The numbers that follow are not calculations or measurements: all are machine-learned estimates of what the specified method would give. Some random noise has been added.

In the case of interstitial Mo next to interstitial Pd in CaF2 (Fm-3m), the pairing energy (neutral defects, positive means attraction) from surrogate hybrid DFT (HSE06) is about 1.0 eV.
Within the surrogate hybrid DFT (HSE06) approximation, the pairing energy for neutral pair from neutral constituents (positive = bound) for a vacancy of Sr next to Sc on Ti's site in tetragonal SrTiO3 (I4/mcm) takes the value about -0.5 eV.
The entry for a silver–arsenic defect pair (Ag_i–As_Te) in cubic cadmium telluride records the surrogate hybrid DFT (HSE06) E_bind (energy cost of separating the pair) for neutral defects as about 1.47 eV.
Estimated binding energy E_b for neutral pair from neutral constituents (energy released on pairing) for the Cd-Cl pair (Cd_{C}–Cl_{C}) in C (Fd-3m) (surrogate hybrid DFT (HSE06)): about 5.06 eV.
The pairing energy (isolated defects minus complex) for neutral defects that surrogate hybrid DFT (HSE06) assigns to a complex of an oxygen vacancy and silicon substituting for beryllium (V_O–Si_Be) in bromellite (BeO) is about 0.69 eV.
The association energy (positive = bound) for neutral defects obtained with surrogate hybrid DFT (HSE06) for a F interstitial defect paired with substitutional Si on the O site in monoclinic gallium oxide is 2.8 eV.
When S on O's site next to interstitial Ta in rutile SnO2 (P42/mnm) is treated with surrogate hybrid DFT (HSE06), the Eb for neutral pair from neutral constituents (positive means attraction) is 0.0 eV.
Checked the surrogate hybrid DFT (HSE06) pair binding energy for neutral defects (> 0 is attractive) for a Ta–Nb defect pair (Ta_i–Nb_i) in gallium phosphide and got 1.3 eV.
Result for a N(C)-Au(i) pair in diamond (C), surrogate hybrid DFT (HSE06) level, binding energy of the complex (positive means attraction) for neutral pair from neutral constituents: 5.23 eV.
When Co on W's site next to interstitial H in 2H-WSe2 (P63/mmc) is treated with surrogate hybrid DFT (HSE06), the binding energy (positive if they attract) (between neutral defects) is about 1.2 eV.
With exchange and correlation described by surrogate hybrid DFT (HSE06), the binding energy of the complex (positive = bound) for neutral defects for a F–Ta defect pair (F(Se)–Taᵢ) in zinc-blende SeZn (F4̄3m, cubic) is 1.5 eV.
Surrogate hybrid DFT (HSE06) | vanadium at the gallium position paired with bismuth at the nitrogen position in wurtzite gallium nitride (No. 186) | association energy (neutral defects, positive if bound) | 0.72 eV
According to surrogate hybrid DFT (HSE06), the binding energy of the complex (energy released on pairing) for neutral pair from neutral constituents for the Ge_Si–Cr_i pair in β-Si3N4 equals 0.67 eV.
At the surrogate hybrid DFT (HSE06) level, the binding energy Eb (neutral defects, energy released on pairing) for the Pt_i-La_Sc complex in cubic Sc2O3 (Ia-3) is 1.1 eV.
The surrogate hybrid DFT (HSE06) prediction for the defect-defect binding energy of P substituting for Se in the first coordination shell of a single Ti adatom in single-layer MoSe2 (remark: all defects neutral) is 1.8 eV.
When a defect pair of substitutional nitrogen on the oxygen site and scandium at an interstitial site in beta-gallium(III) oxide is treated with surrogate hybrid DFT (HSE06), the pair binding energy (neutral defects, isolated defects minus complex) is 2.84 eV.
With the surrogate hybrid DFT (HSE06) functional, the pair stabilization energy (energy saved by combining two neutral defects into a neutral complex) for single-layer WSe2 containing Hf occupying one W site and the Hf adatom as nearest neighbours works out to 1.4 eV.
Applied to Se on O's site next to interstitial C in HfO2 (Pca21), surrogate hybrid DFT (HSE06) gives the pair binding energy (neutral pair from neutral constituents, energy cost of separating the pair) as 1.1 eV.
